Surrogate-model predictions

Pm-3m VIr3(100) grown on Pnma Sb2Se3(100); ML-predicted r2SCAN+rVV10 (remark: this method failed a lab check: work of separation); work of separation per unit area: 3.02 J/m²